| compound | symmetry | system | functional | remark | result |
|---|---|---|---|---|---|
| BaGd2BeO5 | Pna21 | - | ML-r²SCAN | - | bulk modulus 133 GPa |
| Th6ZnNi26B3 | P3m1, no. 156 | - | ML-PBEsol | - | resistivity ρ at 300 K 60 μΩ-cm |
| AlPd on top of a-HfO2, interfacial oxygen 2 nm⁻² | - | - | ML-r²SCAN | a learned potential made the glass; this method failed a lab check | effective metal work function 4.0 eV |
| CoVAsO6 | P-31c, no. 163 | - | ML-HSE06 | - | electronic part of the relative permittivity (εel) 5.6 |
| Ti3Cu4Mg2 | Cmcm | - | ML-r²SCAN | - | heat of formation -0.1 eV per atom |
| Pt3Mg on top of a-HfO2, interfacial oxygen 2 nm⁻² | - | - | ML-r²SCAN | a learned potential made the glass; this method failed a lab check | effective metal work function 5.0 eV |
| Mo3Ta on top of a-HfO2, interfacial oxygen 4.5 nm⁻² | - | - | ML-r²SCAN | a learned potential made the glass; this method failed a lab check | effective metal work function 4.1 eV |
| Zr in Ag at 600 K | - | - | ML-r²SCAN | - | free energy of grain boundary segregation -0.1 eV |
| Al4Ga6Ni10O25 | R3m, no. 160 | - | ML-HSE06 | - | predicted VBM–CBM gap 3.7 eV |
| SrHgSnS4 | Ama2, no. 40 | - | ML-HSE06 | - | electronic part of the relative permittivity (εel) 5.4 |
| Ba6LaV5SnO22 | P-1, no. 2 | Sr_Ba | ML-r²SCAN with HSE06 band edges | further charges may be stable | transition level ε(+1/0) measured from the VBM 0.9 eV |
| a-Si0.58Al0.35Ta0.07Ox | - | - | ML-HSE06 | a learned potential made the glass | predicted gap with tail states 5.4 eV |